Estimates from a network trained on simulations for possibly hypothetical materials.

- hexagonal Zr4C3Ir (No. 194): ML-DFT (r2SCAN) color coordinate L* 75.8
- tetragonal HfNb2Pt4 (No. 139): ML-DFT (r2SCAN) wavelength of the dip in R(λ) 554 nm
- orthorhombic Y4Ni3Sb8Ir (No. 25): ML-DFT (r2SCAN) daylight transmittance of a 10 nm film 27.6 %
- hexagonal Ba3Sr3Fe2N6 (No. 176): ML-DFT (r2SCAN) (remark: probably metallic, and in good metals electrons carry most of the heat) minimum lattice contribution to the thermal conductivity 0.663 W/(m K)
- MgSc2Se4 (Fd-3m), Mn on Mg's site, in the growth that favours it most: ML-r2SCAN with HSE06 band edges (remark: further charges may be stable) formation energy in the +2 charge state with the Fermi level at the valence band maximum 0.10 eV
- tetragonal SmNi2Sb2 (No. 129): ML-DFT (r2SCAN) B 110 GPa
- HfTiSiC (P-3m1): ML-DFT (r2SCAN) root-mean-square Fermi velocity 5.42 ×10⁵ m/s
- tetragonal YCdHg2Te2PS5 (No. 76): ML-r2SCAN+rVV10 shifted to the HSE06 gap direct absorption edge (α = 1 μm⁻¹) 2.20 eV
- monoclinic yttrium(III) selenide(100) surface (No. 15), from the bulk band edges: ML-hybrid DFT (HSE06) electron affinity χ 3.81 eV
- tetragonal Sr3MgMn2O8 (No. 99): ML-r2SCAN+U shear wave velocity 4.18 km/s
- SrPt9Cu26 (R3): ML-DFT (r2SCAN) absorptive part of the interband relative permittivity at 3 eV 11.0
- trigonal CsPtAtO6 (No. 149): ML-DFT (r2SCAN) estimated hydrostatic deformation potential of the lowest direct gap (dE/d ln V) -1.33 eV
- monoclinic Cs3Ce3Th2Mn3Te9Se4 (No. 4): ML-r2SCAN+rVV10 width of the widest forbidden frequency range between phonon bands 15 cm^-1
- orthorhombic YPdGe (No. 44): ML-DFT (r2SCAN) Fermi-level density of states 0.350 per eV per atom
- tetragonal La8PdAu3 (No. 123): ML-DFT (r2SCAN) reflectance (λ = 550 nm) 65.0 %
- orthorhombic Mn2CoMo2Rh5Au12 (No. 38): ML-DFT (r2SCAN) daylight transmittance of a 10 nm film 16.7 %
- orthorhombic Cs2Se3 (No. 36): ML-r2SCAN+rVV10 and r2SCAN highest electromechanical coupling k² in the thickness-shear mode 2.2 %
- orthorhombic Sc6V2RuW (No. 29): ML-DFT (r2SCAN) daylight transmittance of a 10 nm film 23.0 %
- tetragonal SrCo2As2 (No. 139): ML-DFT (r2SCAN) width of the magnon spectrum 330 meV
- tetragonal Ag2AuPt9 (No. 123): ML-DFT (r2SCAN) shear wave velocity 1.76 km/s
- tetragonal Au3Ir (No. 139): ML-DFT (r2SCAN) absorptive part of the interband relative permittivity at 1.25 eV 41.0
- rhombohedral Sr7CaRh2O12 (No. 155): ML-DFT (r2SCAN) electron mass m* in the basal (ab) plane 7.6 mₑ
- tetragonal Sr2Mg3Nb3W2O10 (No. 123): ML-DFT (r2SCAN) D(E_F) with spin-orbit interaction 0.131 per eV per atom
- tetragonal MgAl2SiN4 (No. 121): ML-DFT (r2SCAN) electronic zero-frequency reflectivity R(0) 0.120
- trigonal Ba3Mg3Ga6SnSb2 (No. 157): ML-DFT (r2SCAN) absorptive part of the interband relative permittivity at 3 eV 18.0
- tetragonal SrY2InO (No. 123): ML-DFT (r2SCAN) unscreened Drude plasma frequency ħω_p 2.88 eV
- monoclinic Sr3Hf3In2Ag (No. 12): ML-DFT (r2SCAN) daylight transmittance of a 10 nm film 31.3 %
- trigonal BaYCa2Zn (No. 147): ML-DFT (r2SCAN) characteristic Debye temperature Θ 178 K
- trigonal K3VMo2(SO4)6 (No. 147): ML-PBE0 maximum local magnetic moment 1.81 μ_B
- tetragonal W4Rh3Zn (No. 127): ML-DFT (r2SCAN) Young's modulus 354 GPa
- rhombohedral HfWF6 (No. 148): ML-r2SCAN+U and HSE06 total IR intensity 2823 km/mol
- hexagonal Zr2Al3Zn (No. 194): ML-DFT (r2SCAN) color coordinate L* 78.7